These calculated values have been blurred a little, so none is exact

We ran approximate HSE06 on As on Si's site next to Ga on Si's site in 4H-SiC (space group P63mc) and found that its pair binding energy (Fermi energy at the valence band edge, positive if bound) is 0.27 eV.
When the Sn_{Hf}–N_{O} center in monoclinic HfO2 is calculated with approximate HSE06 (remark: some electrons of N_O–Sn_Hf(-3) may be the host's own), the pair binding energy (Fermi energy at the conduction band edge, positive if bound) is -0.41 eV.